Formula, Space group, Method, Result
magnesium zinc cadmium selenide MgZn2Cd2Se5, "I-4m2, tetragonal", ML-r²SCAN+rVV10 and r²SCAN, largest squared thickness coupling factor 0.53 %
intermetallic ZrRuRh, "Imma, orthorhombic", ML-r²SCAN, interband contribution to ε_2 at 5 eV 9.7